Neural-network predictions (not simulated directly).

a CrSi₂(331) slab (#225) was studied in ML-r²SCAN, where its work function φ equals 4.48 eV.

amorphous As40Ge19S41 was studied in an ML model of a learned potential, where its density equals 3.47 g/cm3.